ML-r2SCAN meta-GGA predicts that RbH$_2$AsS$_3$Se in Cm has a VB1–VB2 splitting of 0.097 eV. ML-r²SCAN+rVV10 predicts that K$_2$Na$_2$HgAs$_2$ in R$\bar{3}$m has a VB1–VB2 splitting of 0.002 eV. ML-r²SCAN+rVV10 predicts that Sr$_2$Ti(OH)$_8$ in P2$_1$/c has a VB1–VB2 splitting of 0.000 eV. ML-r²SCAN+rVV10 gives ordered Cs$_{2.5}$Rb$_{2.5}$As$_3$P$_2$Se$_{10}$ in P1 a VB1–VB2 splitting of 0.020 eV. ML-r²SCAN+rVV10 predicts that YCaInO$_3$ in Cmcm has a VB1–VB2 splitting of 0.961 eV. ML-r²SCAN+rVV10 gives AgMgInO$_3$ in Cm a VB1–VB2 splitting of 0.699 eV. ML-r²SCAN+rVV10 predicts that Na2In2S3Se in C2 has a VB1–VB2 splitting of 0.300 eV. ML-r2SCAN meta-GGA gives CsGa$_2$CrO$_6$ in C2/c a VB1–VB2 splitting of 0.009 eV. ML-r²SCAN+rVV10 predicts that K$_9$BiAs$_4$S$_{16}$ in P2$_1$2$_1$2 has a VB1–VB2 splitting of 0.001 eV. ML-r²SCAN+rVV10 gives C$_{12}$H$_{36}$Br$_2$P$_4$Tc in I$\bar{4}$2m a VB1–VB2 splitting of 0.041 eV. ML-r2SCAN meta-GGA gives Sr$_2$Cu$_2$O$_3$ in C2/m a VB1–VB2 splitting of 0.005 eV. ML-r2SCAN meta-GGA gives Sr$_4$Ca$_2$CrSO$_{12}$ in Fm$\bar{3}$m a VB1–VB2 splitting of 0.016 eV.